# A fitted model's guesses for real and hypothetical materials

Crystal  Space group  Theory  Elastic shear modulus [GPa]
pyrochlore terbium digermanate  -  ML-DFT-r2SCAN  123
Mg2VNi9  P4/mmm  ML-DFT-r2SCAN  89
NbV4Rh  F-43m  ML-DFT-r2SCAN  78
TaMg$_6$Sn  Pbcn, No. 60  ML-DFT-r2SCAN  30.4
FeRh2Pd2CoZn4  P4/mmm  ML-DFT-r2SCAN  69
NaHfO(AsO$_4$)  Pna2$_1$, No. 33  ML-DFT-r2SCAN  43.9
Zn$_{16}$Cu$_2$Sb$_3$Pd$_{14}$  Im-3m, No. 229  ML-DFT-r2SCAN  34.2
Rb3BaCl5  I4/mcm  ML-r2SCAN+rVV10  11.1